Surrogate-model predictions

hexagonal NiAs(10-11) on a rhombohedral MgCN2(01-12) substrate; ML-estimated r2SCAN+rVV10 (remark: this method failed a lab check: work of separation); work of separation: 0.75 J m⁻²
cubic LaRh2(100) on an orthorhombic Y3TaO7(010) substrate; ML-estimated r2SCAN+rVV10 (remark: this method failed a lab check: work of separation); work of separation: 2.3 J m⁻²
tetragonal SrNb4O6(001) on a hexagonal Zr(10-11) substrate; ML-estimated r2SCAN+rVV10; work of separation: 2.32 J m⁻²
CsCl-type YbIn(110) on a rhombohedral B13C2(01-15) substrate; ML-estimated r2SCAN+rVV10; work of separation: 2.72 J m⁻²
tetragonal Ca4As2O(101) on an orthorhombic GeS(100) substrate; ML-estimated r2SCAN+rVV10; work of separation: 0.86 J m⁻²
bcc Li(110) on a Td-TaIrTe4(001) substrate; ML-estimated r2SCAN+rVV10; work of separation: 1.17 J m⁻²
trigonal CaMg2Sb2(0001) on a tetragonal Sr2TiO4(001) substrate; ML-estimated r2SCAN+rVV10; work of separation: 1.2 J m⁻²
P6/mmm YGa2(0001) on Immm Rb2PtS2(001); ML-estimated r2SCAN+rVV10 (remark: this method failed a lab check: work of separation); work of separation: 0.45 J m⁻²
tetragonal CoSn2(110) on a CsCl-type YbIn(100) substrate; ML-estimated r2SCAN+rVV10; work of separation: 2.12 J m⁻²
TiN(001) on YB-ended YB2(11−21) (aluminium diboride structure); ML-estimated r2SCAN+rVV10 (remark: this method has passed no lab check, and failed one on pairs that react); work of separation: 1.67 J m⁻²
Pnma ZrGe(010) on P6/mmm ZrB2(10-11); ML-estimated r2SCAN+rVV10; work of separation: 2.89 J m⁻²
Fd-3m LaMg2(100) on P4/mmm MnPd(001); ML-estimated r2SCAN+rVV10; work of separation: 2.67 J m⁻²
C15 MgCu2(111) on a hexagonal Zn(0001) substrate; ML-estimated r2SCAN+rVV10; work of separation: 2.46 J m⁻²
cubic HfC(100) on a CsCl-type YbPd(111) substrate; ML-estimated r2SCAN+rVV10; work of separation: 2.38 J m⁻²
Pt3Sn(111) on TiO2(001) (brookite structure); ML-estimated r2SCAN+rVV10 (remark: this method failed a lab check: a work of adhesion's change between two substrates); work of separation: 1.08 J m⁻²
cubic YPt3(100) on a L12 NbIr3(111) substrate; ML-estimated r2SCAN+rVV10; work of separation: 4.6 J m⁻²
hexagonal Nb3Se4(10-10) on a tetragonal Sr2ZnN2(110) substrate; ML-estimated r2SCAN+rVV10 (remark: this method failed a lab check: work of separation); work of separation: 1.61 J m⁻²
Ni(001)/rock salt-type TiC(001) interface; ML-estimated r2SCAN+rVV10 (remark: this method has passed no lab check, and failed one on pairs that react); work of separation: 3.56 J m⁻²
tetragonal NbPd3(001) on an orthorhombic Ba5Sb4(100) substrate; ML-estimated r2SCAN+rVV10 (remark: this method failed a lab check: work of separation); work of separation: 2.27 J m⁻²
β-W(110) on a half-Heusler NbFeSb(110) substrate; ML-estimated r2SCAN+rVV10 (remark: this method failed a lab check: work of separation); work of separation: 4.05 J m⁻²
AgMg(110)/rutile-type MgF2(101) interface; ML-estimated r2SCAN+rVV10 (remark: this method failed a lab check: a work of adhesion's change between two substrates); work of separation: 0.78 J m⁻²
P4/mbm V3B2(201) on P63/mmc PdTe(10-10); ML-estimated r2SCAN+rVV10; work of separation: 2.73 J m⁻²
hexagonal Nd(0001) on a hcp Tl(0001) substrate; ML-estimated r2SCAN+rVV10; work of separation: 1.54 J m⁻²
cubic TiW(111) [bcc (111)] on a L21 Co2FeAl(111) substrate; ML-estimated r2SCAN+rVV10; work of separation: 4.96 J m⁻²